| formula | space group | system | method | remark | result |
|---|---|---|---|---|---|
| SrSO4 | Pnma | - | ML-G0W0 with spin-orbit coupling | - | predicted bandgap energy 9.83 eV |
| MgHfW₂N₆ (magnesium hafnium tungsten nitride) | P2₁/m, monoclinic | - | ML-r2SCANh | without LO-TO splitting | highest Γ-point phonon frequency 1048 1/cm |
| Au2AgIn | I-4m2 | - | ML-DFT-r2SCAN | - | predicted bandgap energy 0.00 eV |
| FeBr₃ (iron bromide) | C2/c, monoclinic | - | ML-r2SCAN+U and HSE06 | - | ε∞ 4.47 |
| amorphous Ge₅₆Si₁₆Se₂₈ | - | - | ML-r2SCAN+rVV10 | a learned potential made the glass | ΔE_form 0.00 eV per atom |
| HfN on Ga2AsP(001) | - | - | ML-DFT-r2SCAN | - | interfacial energy γ 1.14 J/m^2 |
| monolayer Bi₂Se₃ supported on Ir (100) | - | - | ML-r2SCAN+rVV10 with HSE06 band edges | this method failed a lab check | Schottky barrier Φn -0.50 eV |
| Ag1 Mn1 P1 S4 | P1̄, triclinic | (101) surface plane, from the bulk band edges | ML-DFT-HSE06 | - | ionisation energy 6.19 eV |
| amorphous HfO₂ with a Re₃Zr metal gate, with 2 O/nm² at the interface | - | - | ML-DFT-r2SCAN | a learned potential made the glass; this method failed a lab check | effective work function (EWF) 3.93 eV |
| Ge2 Si2 Y1 | I4/mmm, tetragonal | - | ML-DFT-r2SCAN | - | resistivity ρ at 300 K 21.5 μΩ·cm |
| Bi2 O5 Si1 | C2/c, monoclinic | - | ML-DFT-r2SCAN | - | ε∞ 4.56 |
| ordered Hf₀.₄Zr₀.₆Mg₀.₆Zn₀.₄N₂ | P1̄, triclinic | temperature: 300 | ML-r2SCAN+rVV10 | - | average LTC at 300 K excluding isotope scattering, from r2SCAN Boltzmann transport calculations 6.7 W/(m K) |
| La₂SnS₅ (lanthanum tin sulfide) | Pbam, orthorhombic | - | ML-DFT-PBEsol | - | E_f -1.59 eV per atom |
| Ba2 Ge1 O6 Ti1 | R3c, rhombohedral | - | ML-r2SCANh | - | ε∞ 4.54 |
| ErBaH₃ (erbium barium hydride) | Pm3̄m, cubic | - | ML-DFT-r2SCAN | - | resistivity ρ at 300 K 23.4 μΩ·cm |
| SrO-ended SrTiO₃ (001) (cubic perovskite type)/Fe (110) interface | - | - | ML-r2SCAN+rVV10 with HSE06 band edges | - | Schottky barrier Φn 0.27 eV |
| Sr₂MgAs₂ (strontium magnesium arsenide) | Cmc2₁, orthorhombic | S_As, defect formation energy minimized over growth conditions | ML-r2SCAN+rVV10 with HSE06 band edges | further charges may be stable | ΔHf (EF = E_VBM + Eg/2) 0.48 eV |
| H1 S1 Y1 | P6̄m2, hexagonal | - | ML-DFT-r2SCAN | - | rigidity modulus 76 GPa |
| Nb3AgO8 | P43212 | - | ML-DFT-r2SCAN | - | bulk modulus 148 GPa |
| AgSn₂P₃ (silver tin phosphide) | Immm, orthorhombic | (110) surface plane | ML-DFT-r2SCAN | - | specific surface energy 0.49 J/m^2 |
| amorphous 62ZnO-38ZrO₂ (mol%) | - | - | ML-r2SCAN with HSE06's shift | a learned potential made the glass; this method failed a lab check | predicted optical band gap (Tauc) 4.05 eV |
| amorphous As29Si24Ge16S31 | - | - | ML-r2SCAN+D3 | a learned potential made the glass | energy of formation per atom -0.17 eV per atom |
| rhombohedral Sr₂NBr (101̄4)/tetragonal AlInAs₂ (100) [zincblende (110)] heterojunction | - | - | ML-r2SCAN+rVV10 with HSE06 band edges | - | ΔEv (Sr₂NBr relative to AlInAs₂) -0.47 eV |
| ordered Si₀.₂₅Ge₀.₇₅Te₂ | P6₃mc, hexagonal | Liᵢ | an ML model of the study of a defect (r2SCAN, against HSE06's band edges, with one trapped carrier's self-interaction removed) | further charges may be stable | E_form (mid-gap Fermi level, growth conditions favoring the defect) 0.25 eV |